# A fitted model's guesses (not calculations)

NaTiCrGe3O10 (P21, monoclinic); ML-r2SCAN+U and HSE06; electronic permittivity 3.51
Al3VO6(01-12) surface (R-3, rhombohedral); ML-r2SCAN+U; surface energy 1.70 J/m2
melt-quenched amorphous B0.51Si0.22Ca0.18Al0.09O1.52; ML-r²SCAN (remark: a learned potential made the glass); static dielectric constant 5.78
NiSiO3(010) surface (P21/c, monoclinic), from the bulk band edges; ML-HSE06; ionization energy 7.99 eV
crystalline Y3Ir on amorphous ZrO2 with 7 O/nm² between them; ML-r²SCAN (remark: a learned potential made the glass; this method failed a lab check); effective work function 3.48 eV
AuTi6Ru6Al2Bi2 (I-4m2); ML-GGA-PBEsol; estimated band gap 0.00 eV
Cd2Sr2TeO3 (C2, monoclinic); ML-r2SCANh (remark: without LO-TO splitting); highest zone-center phonon frequency 499 cm-1
RhTe2/1L-PdS2; ML-r2SCAN+rVV10; unrelaxed work of separation 0.32 J/m²
In (I4/mmm), dilute Co solute; ML-r²SCAN; heat of solution from its element 1.48 eV
melt-quenched amorphous yttrium barium hafnium oxynitride (Ba/(Y+Ba+Hf) = 0.22, Hf/(Y+Ba+Hf) = 0.08, N/(N+O) = 0.34); ML-r2SCAN+rVV10 (remark: a learned potential made the glass); Young's modulus 81 GPa
CsTlSn2S3 (C2, monoclinic); ML-r²SCAN; shear modulus 6.4 GPa
InSn2 (Pnnm); ML-r²SCAN; phonon-limited resistivity at 300 K 15.9 μΩ cm
Ba3Mn2RuO9 (R-3m); ML-r2SCAN+U; mean electron effective mass 10.8 m_e
a-Ga2Be2S5/1L-MoS2 gate stack; ML-r2SCAN with hybrid band edges (remark: a learned potential made the glass; this method failed a lab check); electron barrier 1.73 eV
melt-quenched amorphous Si0.78Ta0.22O2.11; ML-r²SCAN (remark: a learned potential made the glass); static dielectric constant 5.58
Nb(110)/1L-SnO; ML-r2SCAN+rVV10; unrelaxed work of separation 1.57 J/m²
ZrSiS/1L-BiOI; ML-r2SCAN+rVV10; unrelaxed work of separation 0.25 J/m²
C2/m CuAl(001) on P-6m2 InSe(0001); ML-r2SCAN+rVV10 with HSE06 band edges (remark: this method failed a lab check); electron barrier -0.15 eV
BaIr4S8 (C2/m, monoclinic), T = 300 K; ML-r²SCAN; isotopically pure lattice thermal conductivity 8.1 W/(m K)
Cu, dilute limit of Sc doping; ML-r²SCAN; heat of solution from its element 0.03 eV
C2H7N4SBr (P-1); ML-r2SCAN+rVV10; hole mass 6.2 m_e
Gd2MoO6 (P-421m, tetragonal); ML-HSE06; estimated band gap 4.13 eV
monolayer WSe2 on Cu(100); ML-r2SCAN+rVV10; unrelaxed work of separation 0.86 J/m²
Cs4Cu6O5 (P63/m, hexagonal); ML-r2SCAN+U; mean electron effective mass 0.86 m_e